Estimates for ideal, clean interfaces

## Fm-3m Cu(110) on Fm-3m SrF2(110)
surrogate r²SCAN+rVV10 results
remark: this method failed a lab check: work of separation
work of separation: 0.5 J/m²

## cubic LaRu2(100) grown on hexagonal AuSn(0001)
surrogate r²SCAN+rVV10 results
work of separation: 3 J/m²

## cubic YPd3(100) grown on chalcopyrite AgInTe2(001)
surrogate r²SCAN+rVV10 results
remark: this method failed a lab check: work of separation
work of separation: 2.2 J/m²

## cubic MgAl2O4(110) grown on monoclinic LaTaO4(100)
surrogate r²SCAN+rVV10 results
work of separation: 1.5 J/m²